{"formula": "C13H15IO4", "sg": "P1", "case": "(11-3) surface, from the bulk band edges", "xc": "ML-hybrid DFT (HSE06)", "E_vac − E_VBM [eV]": 6.29}
{"formula": "interface between Zn (0001) and OsO₂ (110)", "xc": "ML-r2SCAN+rVV10", "remark": "this method failed a lab check", "interfacial work of separation [J/m²]": 1.69}
{"formula": "SrGa2O4", "sg": "P63", "case": "at 300 K", "xc": "ML-DFT (r2SCAN)", "lattice thermal conductivity κ_l in the absence of isotopic disorder [W/(m·K)]": 1.12}
{"formula": "crystalline NbC electrode on HfSiO₄, with 7 interfacial O atoms per nm²", "xc": "ML-DFT (r2SCAN)", "remark": "a learned potential made the glass", "unrelaxed work of separation [J/m²]": 1.46}
{"formula": "MoSi₂ (110) deposited on Gd₂O₃ (110)", "xc": "ML-r2SCAN+rVV10 with HSE06 band edges", "remark": "this method failed a lab check; 4f levels left out", "n-type barrier height [eV]": 1.80}
{"formula": "P63/mmc YCuO2(10-10) on P63mc ZnO(11-20), fit 4", "xc": "ML-r2SCAN+rVV10 with HSE06 band edges", "valence-band edge of YCuO₂ above that of ZnO [eV]": 1.08}
{"formula": "MoNi3 on AlGaN2(000-1)", "xc": "ML-DFT (r2SCAN)", "interfacial energy σ [J/m²]": 2.35}
{"formula": "non-crystalline Zr₂₀.₉La₉.₃Sr₇.₁O₆₂.₈", "xc": "ML-r2SCAN+rVV10", "remark": "a learned potential made the glass", "energy of formation [eV/atom]": -3.64}
{"formula": "As₄(P₂Se₆)₃", "sg": "P4̄2₁m, no. 113", "case": "(1 0 2) surface, from the bulk band edges", "xc": "ML-hybrid DFT (HSE06)", "E_vac − E_VBM [eV]": 6.06}
{"formula": "LaRu₂ (100) deposited on Ca₃V₂O₈ (100)", "xc": "ML-r2SCAN+rVV10 with HSE06 band edges", "remark": "this method failed a lab check", "n-type barrier height [eV]": 0.55}
{"formula": "monolayer InSe on Cu(110)", "xc": "ML-r2SCAN+rVV10 with HSE06 band edges", "remark": "this method failed a lab check", "n-type barrier height [eV]": 0.18}
{"formula": "Pb on an AlGaN₂ (0001) substrate", "xc": "ML-r2SCAN with HSE06 band edges", "remark": "this method failed a lab check", "n-type barrier height [eV]": 1.52}
{"formula": "PbSn0.75Ti0.25O3/CaSnO3 on NaSbO3(001)", "xc": "an ML model of a dielectric-dependent hybrid with spin–orbit coupling", "remark": "this method failed a lab check", "conduction-band edge of CaSnO₃ above that of PbSn₀.₇₅Ti₀.₂₅O₃ [eV]": 0.53}
{"formula": "BaZr₅O₁₁", "sg": "P2₁/c, no. 14", "xc": "ML-r2SCAN and PBEsol+U", "high-frequency dielectric constant ε_∞": 4.57}
{"formula": "Mg2Ta2O5", "sg": "C2/m", "case": "Mg migration by the vacancy mechanism, charge: 2, path: the easiest", "xc": "ML-HSE06 on a learned potential's paths", "E_m [eV]": 1.24}
{"formula": "TiPtSn (100) covered by K₂SiF₆ (110)", "xc": "ML-r2SCAN+rVV10 with HSE06 band edges", "valence-band edge of K₂SiF₆ above that of TiPtSn [eV]": -6.64}
{"formula": "Y5Sn3 on c-BN(001)", "xc": "ML-r2SCAN with HSE06 band edges", "remark": "this method failed a lab check", "n-type barrier height [eV]": 3.26}
{"formula": "RbLuSe₂ (101̄4) covered by SrS (100)", "xc": "ML-r2SCAN+rVV10 with HSE06 band edges", "valence-band edge of SrS above that of RbLuSe₂ [eV]": -0.82}
{"formula": "LiBe2BO4", "sg": "P1", "xc": "ML-DFT (r2SCAN)", "static dielectric constant": 6.9}
{"formula": "MgHg₂ZnSe₄", "sg": "I4̄, no. 82", "xc": "ML-r2SCAN+rVV10", "bulk modulus B_0 [GPa]": 56}
{"formula": "GaN covered by SiTiO₄", "xc": "ML-r2SCAN with hybrid band edges", "remark": "a learned potential made the glass; this method failed a lab check", "electron injection barrier [eV]": 1.61}
{"formula": "SrMg6Sn2", "sg": "P4/mmm", "xc": "ML-DFT (r2SCAN)", "unscreened plasma frequency [eV]": 4.73}
{"formula": "C13H11NO", "sg": "P-1", "xc": "ML-r2SCAN+rVV10", "effective mass of holes [m_e]": 7.5}
{"formula": "Mn₃B", "sg": "Cmcm, no. 63", "case": "(0 2 1) surface", "xc": "ML-DFT (r2SCAN)", "workfunction [eV]": 4.29}
{"formula": "Ta2Co3BMoO11", "sg": "Pbam", "xc": "ML-r2SCAN+U+rVV10", "estimated E_gap [eV]": 1.74}
{"formula": "InₓGa₁₋ₓN (x = 0.0625)/AlₓGa₁₋ₓN (x = 0.6875) heterojunction on a (0001) AlN substrate", "xc": "ML-HSE06 with spin–orbit coupling", "remark": "this method failed a lab check", "conduction-band edge of Al₀.₆₈₇₅Ga₀.₃₁₂₅N above that of In₀.₀₆₂₅Ga₀.₉₃₇₅N [eV]": 1.09}
{"formula": "two-layer CrCl₂", "xc": "ML-r2SCAN+rVV10", "remark": "this method failed a lab check", "work of adhesion [J/m²]": 0.207}
{"formula": "ZnSiN₂", "sg": "Pna2₁, no. 33", "case": "N(Zn)", "xc": "ML-hybrid DFT (HSE06)", "remark": "further charges may be stable", "(0/-1) thermodynamic transition level above the valence band edge [eV]": 2.30}
{"formula": "PaTi18N16O6", "sg": "Pnnm", "xc": "ML-DFT (r2SCAN)", "bulk modulus B_0 [GPa]": 251}
{"formula": "interface between Cr (110) and CuAlO₂ (011̄2)", "xc": "ML-r2SCAN+rVV10", "remark": "this method failed a lab check", "interfacial work of separation [J/m²]": 2.05}
{"formula": "Y₃RuO₇", "sg": "Cc, no. 9", "case": "(0 1 0) surface", "xc": "an ML model of the study of adsorption in HSE06 (starting from r2SCAN's structures)", "E_ad of H using HSE06 [eV]": -1.63}
{"formula": "InₓAl₁₋ₓP (x = 0.9375)/In₀.₃₁₂₅Al₀.₃₁₂₅Ga₀.₃₇₅Sb heterojunction on a (001) InP substrate", "xc": "ML-HSE06 with spin–orbit coupling", "remark": "this method failed a lab check", "conduction-band edge of In₀.₃₁₂₅Al₀.₃₁₂₅Ga₀.₃₇₅Sb above that of In₀.₉₃₇₅Al₀.₀₆₂₅P [eV]": 0.44}